Surrogate-model predictions (not calculations)

LaZn7 (space group Fm-3m) was studied in ML-r2SCAN, where its B0 equals 70 GPa. SrMgZnSeO6 (space group P-3) was studied in ML-r2SCAN, where its B0 equals 120 GPa.